compound, space group, case, theory, remark, ΔH_f (E_F = E_VBM + E_g/2) [eV]
Co2ZnGeSe4, "I-42m, tetragonal", "cobalt-site vacancy (V_Co), at the allowed chemical potentials that minimize its formation energy", ML-r2SCAN with HSE06 band edges, further charges may be stable, 0.39
Al3Cu3Te4Se3S7, "Cm, monoclinic", "selenium-site vacancy (V_Se), at the allowed chemical potentials that minimize its formation energy", ML-r2SCAN+rVV10 with HSE06 band edges, further charges may be stable, 1.05
Bi2WO6, Pca21, "N on O's site, in the growth that favours it most", ML-r2SCAN with HSE06 band edges, further charges may be stable, 2.77
RbKSc2S4, "P-6m2, hexagonal", "hydrogen interstitial defect (H_i), at the allowed chemical potentials that minimize its formation energy", ML-r2SCAN+rVV10 with HSE06 band edges, further charges may be stable, 1.64